formula & space group & system & theory & remark & result \\
\hline
Mg$_2$Zn$_2$TeSe$_3$ & C2 & - & ML-HSEsol & - & high-frequency dielectric constant 5.37 \\
Ba15Sc14Al2Te39 & P1 & (1-10) surface & ML-r2SCAN & - & specific surface energy 0.41 J/m^2 \\
BaNiSeO$_6$ & P312 & - & ML-r²SCAN+U & - & effective mass of electrons 2.65 m_e \\
Y$_5$Ag$_{14}$BiAs$_3$(001) surface & I4/mcm & - & ML-RPBE & - & S adsorption energy (RPBE) -1.49 eV \\
YAu$_8$Zn$_4$(103) surface & I4/mmm & - & ML-r2SCAN & - & work function Φ 4.44 eV \\
monolayer ZrNCl contacted by In(001) & - & - & ML-r²SCAN+rVV10 & - & W$_{ad}$ (unrelaxed) 0.29 J/m^2 \\
Cs$_2$TiBr$_4$F$_2$ & C2/m & - & ML-r²SCAN+rVV10 & - & effective hole mass 1.58 m_e \\
hexagonal BaAgSb(10-12) on top of monoclinic AlGa$_3$N$_4$(010) [wurtzite (11-20)] & - & - & ML-r²SCAN+rVV10 & this method failed a lab check & W$_{sep}$ 1.03 J/m^2 \\
Sc3Al2Ir2 & Cmmm & - & ML-r2SCAN & - & r2SCAN plasma frequency 3.72 eV \\
SrZr$_2$O$_5$ & P-1 & - & ML-r2SCAN & - & bulk modulus B$_0$ 116 GPa \\
Mn$_5$Zn$_4$Ga$_3$CoPt$_3$ & I-4m2 & - & ML-r2SCAN & - & Drude plasma frequency 3.92 eV \\
CdSe & Cm & N on Se's site, in the growth that favours it most & ML-r²SCAN+rVV10 with HSE06 band edges & further charges may be stable & formation energy (E$_F$ = E$_g$/2) 3.07 eV \\
LaPd$_2$Si(110) surface & Fm-3m & - & an ML model of the study of adsorption in HSE06 (starting from r²SCAN's structures) & - & NH$_3$ adsorption energy (HSE06) -0.70 eV \\
Mg(0001) on top of Ti-terminated Ti$_3$SiC$_2$(0001) (312 MAX structure) & - & - & ML-r²SCAN+rVV10 & this method failed a lab check & W$_{sep}$ 2.65 J/m^2 \\
Li$_4$Ni$_3$Ti$_2$O$_9$(10-1) surface & C2/m & from the bulk band edges & ML-HSE06 & - & ionisation energy 5.90 eV \\
largely disordered PbTi/a-ZrO$_2$ interface & - & - & ML-r2SCAN & a learned potential made the glass & W$_{sep}$ (unrelaxed) 1.92 J/m^2 \\